a-Zn22.7B21.8O55.5
functional: ML-r²SCAN+rVV10
remark: a learned potential made the glass
density: 3.9 g/cm^3

amorphous germanium-arsenic-selenium (9 at.% Ge, 28 at.% As and 63 at.% Se)
functional: ML-r²SCAN+rVV10
remark: a learned potential made the glass
density: 4.3 g/cm^3

a-Si22.7Ge8.7Hf2O66.7
functional: ML-r²SCAN+rVV10
remark: a learned potential made the glass
density: 2.9 g/cm^3

amorphous Zr75Ti21W4
functional: ML-r2SCAN meta-GGA
remark: a learned potential made the glass
density: 6.6 g/cm^3

tungsten-iron-zirconium-phosphorus amorphous alloy (49 at.% W, 23 at.% Fe, 10 at.% Zr and 18 at.% P)
functional: ML-r2SCAN meta-GGA
remark: a learned potential made the glass
density: 13.1 g/cm^3

amorphous cobalt-arsenic-tellurium-sulfur (6 at.% Co, 2 at.% As, 9 at.% Te and 83 at.% S)
functional: ML-r²SCAN+rVV10
remark: a learned potential made the glass
density: 2.7 g/cm^3

amorphous gallium-germanium-phosphorus-selenium (35 at.% Ga, 14 at.% Ge, 10 at.% P and 41 at.% Se)
functional: ML-r²SCAN+rVV10
remark: a learned potential made the glass
density: 4.8 g/cm^3

a-Ca21.5Si14.5In5.4O58.6
functional: ML-r²SCAN+rVV10
remark: a learned potential made the glass
density: 3.4 g/cm^3

a-Al24.7Hf14.5O50.5N10.3
functional: ML-r²SCAN+rVV10
remark: a learned potential made the glass
density: 6.1 g/cm^3

amorphous silicon-tellurium-selenium (33 at.% Si, 14 at.% Te and 53 at.% Se)
functional: ML-r²SCAN+rVV10
remark: a learned potential made the glass
density: 3.5 g/cm^3

amorphous arsenic-tellurium-selenium (7 at.% As, 14 at.% Te and 79 at.% Se)
functional: ML-r²SCAN+rVV10
remark: a learned potential made the glass
density: 4.5 g/cm^3

amorphous Ag53Zn43Ga4 oxide
functional: ML-r²SCAN+rVV10
remark: a learned potential made the glass
density: 6.7 g/cm^3